All values below are estimates from a machine-learned model of what the named method would give, not calculations or measurements. Some random noise has been added.

Note that the ML-HSE06 pairing energy (neutral defects, > 0 is attractive) for a Ni$_{Zn}$-Sc$_{i}$ pair in zinc telluride (ZnTe) (F$\bar{4}$3m) is 1.7 eV.
We consider a Zn interstitial defect complexed with N-site S in β-Si3N4 (No. 176), for which the ML-HSE06 binding energy (positive if they attract) (between neutral defects) is 0.8 eV.
Next is H on O's site next to interstitial Cu in rutile TiO2 (P42/mnm), where ML-HSE06 puts the binding energy of the complex (positive = bound) for neutral pair from neutral constituents at 2.0 eV.
What does ML-HSE06 give for the E_b for neutral defects (energy cost of separating the pair) of a vacant O site complexed with O-site H in rutile SnO2 (P4_2/mnm, no. 136)? 0.74 eV.
ML-HSE06 puts the binding energy (positive if they attract) (between neutral defects) for Hf on Ti's site next to P on Ti's site in rutile TiO2 (P42/mnm) at 0.8 eV.
The short answer is that the ML-HSE06 pair binding energy (neutral pair from neutral constituents, energy cost of separating the pair) for the As_S-Cᵢ complex in 2H-MoS₂ is 0.52 eV.
In the ML-HSE06 description of Bi substituting for Sr next to Se substituting for O in tetragonal TiSrO3, the binding energy (positive if they attract) (between neutral defects) is 0.20 eV.
If you need the binding energy (positive if they attract) (between neutral defects) for Bi on O's site next to interstitial Ag in α-Al2O3 (R-3c), ML-HSE06 gives 4.7 eV.
For the binding energy (positive if they attract) (between neutral defects) for the H_{O}–Pt_{Hf} complex in monoclinic ordered Hf0.5Zr0.5O2 (No. 7, an ordered alloy), the ML-HSE06 value is 1.4 eV.
The ML-HSE06 value of the pairing energy (neutral defects, energy cost of separating the pair) for Bi on Ga's site next to Sb on N's site in wurtzite GaN (P63mc) is 0.3 eV.
